Surrogate-model predictions

Compound	Method	Remark	Result
Ti5Si4 (100) (P4_12_12) grown on Pb3O4 (110) (Pbam)	estimated r²SCAN+rVV10	this method failed a lab check: work of separation	interface separation energy 2.78 J/m^2
C (0001) (P6_3/mmc) grown on Ti3O (10-10) (P-31c)	estimated r²SCAN+rVV10	-	interface separation energy 1.28 J/m^2
HfB2 (10-11) (P6/mmm) grown on SrTa2O6 (100) (Pnma)	estimated r²SCAN+rVV10	this method failed a lab check: work of separation	interface separation energy 1.19 J/m^2
FePt (001) (P4/mmm) grown on ZrB12 (100) (Fm-3m)	estimated r²SCAN+rVV10	-	interface separation energy 4.96 J/m^2
LuIr2 (111) (Fd-3m) grown on NbN (100) (Fm-3m)	estimated r²SCAN+rVV10	-	interface separation energy 3.28 J/m^2
CuAu (110) (P4/mmm) grown on RuO2 (110) (P4_2/mnm)	estimated r²SCAN+rVV10	-	interface separation energy 1.59 J/m^2
AlGaAs2 (001) (P-4m2) [zincblende (100)] grown on ZrO2 (001) (P4_2/nmc)	estimated r²SCAN+rVV10	-	interface separation energy 0.49 J/m^2
FeRh (110) (Pm-3m) grown on Ag2SeO4 (011) (Fddd)	estimated r²SCAN+rVV10	this method failed a lab check: work of separation	interface separation energy 1.82 J/m^2
Fd-3m La2Zr2O7(110) on Fm-3m Li2Se(110)	estimated r²SCAN+rVV10	-	interface separation energy 0.63 J/m^2
Ni3Se2 (10-11) (R32) grown on ZrSiO4 (110) (I4_1/amd)	estimated r²SCAN+rVV10	this method failed a lab check: work of separation	interface separation energy 0.41 J/m^2
AlP (100) (F-43m) grown on ZnAl2Se4 (100) (I-4)	estimated r²SCAN+rVV10	-	interface separation energy 1.72 J/m^2
ZrN (100) (Fm-3m) grown on SiO2 (100) (I-42d)	estimated r²SCAN+rVV10	this method failed a lab check: work of separation	interface separation energy 2.15 J/m^2
MoO2 (101) (P4_2/mnm) grown on Zr (0001) (P6_3/mmc)	estimated r²SCAN+rVV10	-	interface separation energy 4.42 J/m^2
Re (10-11) (P6_3/mmc) grown on SrCaSi (001) (Pnma)	estimated r²SCAN+rVV10	this method failed a lab check: work of separation	interface separation energy 2.49 J/m^2
Ti2AlN (0001) (P6_3/mmc) grown on Ti3O (10-11) (P-31c)	estimated r²SCAN+rVV10	-	interface separation energy 3.85 J/m^2
ZrSiO4 (101) (zircon structure)–V (110) interface	estimated r²SCAN+rVV10	this method failed a lab check: a work of adhesion's change between two substrates	work of interfacial separation per unit area 1.97 J/m^2